{"formula": "Pd4Ca2GeP3", "sg": "P-4m2", "xc": "ML-r2SCAN", "shear modulus [GPa]": 31.8}